Estimated by a model fitted to DFT

- HfO2 [Pca21], Ag migration by the interstitial mechanism, polar orthorhombic, charge -1: estimated r2SCAN hopping barrier for long-range diffusion 1.12 eV
- bromellite (BeO), one O atom in an interstitial position and substitutional Si on the Be site side by side: ML-estimated HSE06 (remark: shallow levels aren't counted) energy of the +2/0 transition below the conduction band bottom 6.1 eV
- 3C-silicon carbide, interstitial vanadium diffusion, 2+ charge state: ML-DFT-HSE06 migration barrier 2.89 eV
- cubic Y2O3 [Ia-3], vacant O site with one P atom in place of a host Y atom as its nearest neighbour: estimated HSE06 (remark: shallow levels aren't counted) transition level above valence band (+4/+3) 2.81 eV
- alpha-quartz GeO2 [P3121], S on O's site next to Ta on Ge's site: ML-estimated HSE06 (remark: shallow levels aren't counted) location of ε(+1/0) above the valence band edge 4.7 eV
- hexagonal La2O3, As replacing an O atom next to substitutional As on the O sublattice: ML-HSE06 (remark: shallow levels aren't counted) transition level above valence band (+2/0) 2.77 eV
- antiferrodistortive SrTiO3, Zr on Sr's site next to interstitial H: ML-estimated HSE06 binding energy (positive if they attract) (Zr_Sr(0) + H_i(+1) → Zr_Sr–H_i(+1)) 0.26 eV
- zinc-blende GaP [F-43m], nearest-neighbor pair of chlorine on the phosphorus site and a Ba_Ga substitution: ML-predicted HSE06 binding energy of the complex formed via Ba_Ga(-1) + Cl_P(+1) → Ba_Ga–Cl_P(0) 1.11 eV